Estimates, from a fitted model

For each compound: ML-estimated optical refractive index; ML-estimated characteristic Debye temperature [K]; ML-estimated atomic volume Ω [Å³]; ML-estimated ε_0
Li6AsO5Br [F-43m]: 1.66 477 11.75 7.0
Pd2NiFe4I18: 2.77 118 36.0 7.3
K0.9Rb0.1HoS2: 2.18 290 25.8 10.5
NaH6PC6N4F6: 1.49 258 11.38 3.89
Ge2As2O: 3.17 247 21.5 12.9
Ba13Zn4Dy8S37Ir4: 2.51 254 24.5 15.3
YB3O6: 1.74 702 9.69 8.5
ordered I0.5Br2.5Tm: 1.91 131 35.1 6.8
MgI2H6Br2: 1.78 142 21.9 5.8
MnCoCeYbO6: 2.55 404 11.39 21.2
Ag3ScAs2O8: 1.94 308 13.22 12.0
H2CO3: 1.47 318 9.91 3.70
Na3MgSr2ClO6: 1.69 421 14.01 10.1
Fe2PdCl8: 2.15 184 23.9 6.1
Fe3Ba3Si2PS14: 2.29 266 23.3 11.3
TiGaKO4: 1.73 364 15.89 9.5